non-crystalline Ga–Si–Bi–O (16.4 at.% Ga, 13.1 at.% Si, 7.9 at.% Bi and 62.6 at.% O) by ML-r2SCAN+rVV10 (remark: a learned potential made the glass) -> formation energy relative to the pure elements -2.24 eV per atom
amorphous Si64Zn22W14 oxide by ML-r2SCAN+rVV10 (remark: a learned potential made the glass) -> formation energy relative to the pure elements -2.60 eV per atom